largely disordered AuZr on top of HfO2 by ML-DFT-r2SCAN (remark: a learned potential made the glass) => work of separation with slabs frozen at the interface geometry 3.51 J m⁻²
Mo3Pt on amorphous ZrO2 by ML-DFT-r2SCAN (remark: a learned potential made the glass) => work of separation with slabs frozen at the interface geometry 2.84 J m⁻²
crystalline AuMo on top of HfO2 by ML-DFT-r2SCAN (remark: a learned potential made the glass) => work of separation with slabs frozen at the interface geometry 1.91 J m⁻²
Sn3Al on top of SiO2 by ML-DFT-r2SCAN (remark: a learned potential made the glass) => work of separation with slabs frozen at the interface geometry 0.13 J m⁻²
InIr on top of ZrO2, with 7 O/nm² at the interface by ML-DFT-r2SCAN (remark: a learned potential made the glass) => work of separation with slabs frozen at the interface geometry 2.65 J m⁻²
MoV on top of Al2O3 by ML-DFT-r2SCAN (remark: a learned potential made the glass) => work of separation with slabs frozen at the interface geometry 2.54 J m⁻²
crystalline WZrC2 on top of HfO2 by ML-DFT-r2SCAN (remark: a learned potential made the glass) => work of separation with slabs frozen at the interface geometry 1.85 J m⁻²
crystalline SiZrC2 on top of Al2O3 by ML-DFT-r2SCAN (remark: a learned potential made the glass) => work of separation with slabs frozen at the interface geometry 2.14 J m⁻²
crystalline Ta3W on top of HfSiO4 by ML-DFT-r2SCAN (remark: a learned potential made the glass) => work of separation with slabs frozen at the interface geometry 2.46 J m⁻²
WZr on top of ZrO2 by ML-DFT-r2SCAN (remark: a learned potential made the glass) => work of separation with slabs frozen at the interface geometry 3.81 J m⁻²
Bi3Pt on top of Al2O3 by ML-DFT-r2SCAN (remark: a learned potential made the glass) => work of separation with slabs frozen at the interface geometry 0.17 J m⁻²
crystalline Cd on top of ZrO2, with 2 O/nm² at the interface by ML-DFT-r2SCAN (remark: a learned potential made the glass) => work of separation with slabs frozen at the interface geometry 2.04 J m⁻²
crystalline Cr3Be on amorphous ZrO2 by ML-DFT-r2SCAN (remark: a learned potential made the glass) => work of separation with slabs frozen at the interface geometry 3.36 J m⁻²
crystalline NbN on top of HfSiO4, with 7 O/nm² at the interface by ML-DFT-r2SCAN (remark: a learned potential made the glass) => work of separation with slabs frozen at the interface geometry 2.49 J m⁻²
crystalline Ta3WN4 on top of HfO2, with 7 O/nm² at the interface by ML-DFT-r2SCAN (remark: a learned potential made the glass) => work of separation with slabs frozen at the interface geometry 4.28 J m⁻²
Zr3Sb on top of Al2O3 by ML-DFT-r2SCAN (remark: a learned potential made the glass) => work of separation with slabs frozen at the interface geometry 1.72 J m⁻²